Estimates from a network trained on simulations for possibly hypothetical materials

Crystal  Space group  Method  Estimated E_gap [eV]
C11H8Cl2CuN2O  P-1  ML-HSE06  2.96